Surrogate-model predictions

ScTaO4 (010) covered by PdF4 (010)
functional: surrogate r2SCAN+rVV10
work of separation per unit area: 1.59 J m-2

Hf (0001) in contact with diamond-structured C (001)
functional: surrogate r2SCAN+rVV10
remark: this method failed its lab check
interface separation energy: 4.61 J m-2

R-3m Ba3Nb2O8(0001) on Pnnm FeAs2(010)
functional: surrogate r2SCAN+rVV10
work of separation per unit area: 0.38 J m-2

Pm-3m VTc(110) on P213 ZrOS(110)
functional: surrogate r2SCAN+rVV10
remark: this method failed a lab check: work of separation
work of separation per unit area: 2.26 J m-2

TaNi3 (010) covered by Ti2InN (0001)
functional: surrogate r2SCAN+rVV10
work of separation per unit area: 5.3 J m-2

Na3OCl (100) covered by cubic ZrO2 (111)
functional: surrogate r2SCAN+rVV10
work of separation per unit area: 1.55 J m-2

HfRu (100) covered by Ti3SiC2 (0001)
functional: surrogate r2SCAN+rVV10
work of separation per unit area: 5.34 J m-2

Fd-3m ScNi2(110) on P-4m2 InGaAs2(100) [zincblende (110)]
functional: surrogate r2SCAN+rVV10
remark: this method failed a lab check: work of separation
work of separation per unit area: 2.8 J m-2

Ca4Sb2O (001) covered by cubic GaN (110)
functional: surrogate r2SCAN+rVV10
work of separation per unit area: 1.65 J m-2

Fe3O4 (110) covered by Lu (0001)
functional: surrogate r2SCAN+rVV10
work of separation per unit area: 3.81 J m-2

LaGaO3 (100) covered by Pd5B2 (100)
functional: surrogate r2SCAN+rVV10
remark: this method failed a lab check: work of separation
work of separation per unit area: 1.28 J m-2

P-6m2 TaN(11-20) on C2/m NiPS3(001)
functional: surrogate r2SCAN+rVV10
remark: this method failed a lab check: work of separation
work of separation per unit area: 1.77 J m-2

BeF2 (10-11) covered by Ir (111)
functional: surrogate r2SCAN+rVV10
remark: this method failed a lab check: work of separation
work of separation per unit area: 0.66 J m-2

Sr(001) on Pd2Si(10−11) (Fe2P structure)
functional: surrogate r2SCAN+rVV10
remark: this method has passed no lab check, and failed one on pairs that react
interface separation energy: 2.04 J m-2

Cmce Ga(001) on C2/m MnPS3(001)
functional: surrogate r2SCAN+rVV10
remark: this method failed a lab check: work of separation
work of separation per unit area: 0.38 J m-2

SrAu2O4 (112) covered by Zr2Si (101)
functional: surrogate r2SCAN+rVV10
remark: this method failed a lab check: work of separation
work of separation per unit area: 5.66 J m-2

LaSb (100) covered by NiSi (001)
functional: surrogate r2SCAN+rVV10
work of separation per unit area: 1.71 J m-2

Ru2Si (010) covered by MoC (11-20)
functional: surrogate r2SCAN+rVV10
work of separation per unit area: 4.3 J m-2

AlAs (110) covered by ThP (100)
functional: surrogate r2SCAN+rVV10
remark: this method failed a lab check: work of separation
work of separation per unit area: 0.85 J m-2

Mg3Sb2 (0001) covered by AuZn (111)
functional: surrogate r2SCAN+rVV10
remark: this method failed a lab check: work of separation
work of separation per unit area: 1.86 J m-2

P4132 Nb3Al2C(110) on P42/mnm Bi2MgO6(110)
functional: surrogate r2SCAN+rVV10
remark: this method failed a lab check: work of separation
work of separation per unit area: 7.02 J m-2

monoclinic HfO2 (10-1) covered by In (110)
functional: surrogate r2SCAN+rVV10
remark: this method failed a lab check: work of separation
work of separation per unit area: 0.73 J m-2

LaP (100) covered by RuTe2 (100)
functional: surrogate r2SCAN+rVV10
work of separation per unit area: 0.67 J m-2

HfGe2 (010) covered by Co2FeGa (100)
functional: surrogate r2SCAN+rVV10
work of separation per unit area: 3.78 J m-2

CuInS2 (103) covered by Pd3Sn (111)
functional: surrogate r2SCAN+rVV10
remark: this method failed a lab check: work of separation
work of separation per unit area: 1.57 J m-2

La(111) on SrO(001) (rock salt structure)
functional: surrogate r2SCAN+rVV10
remark: this method failed a lab check: a work of adhesion's change between two substrates
interface separation energy: 0.97 J m-2

InPO4 (010) covered by tetragonal HfO2 (100)
functional: surrogate r2SCAN+rVV10
work of separation per unit area: 1.17 J m-2

fcc Co (100) covered by MgB2 (10-11)
functional: surrogate r2SCAN+rVV10
work of separation per unit area: 3.63 J m-2

PdHg (101) covered by TiGa3 (001)
functional: surrogate r2SCAN+rVV10
work of separation per unit area: 2.47 J m-2

TiN (001) in contact with RuO2 (101)
functional: surrogate r2SCAN+rVV10
remark: this method has passed no lab check, and failed one on pairs that react
interface separation energy: 2.51 J m-2

CuAl (001) covered by LuRh2 (100)
functional: surrogate r2SCAN+rVV10
work of separation per unit area: 3.72 J m-2

K2O (110) covered by TiB (001)
functional: surrogate r2SCAN+rVV10
remark: this method failed a lab check: work of separation
work of separation per unit area: 2.03 J m-2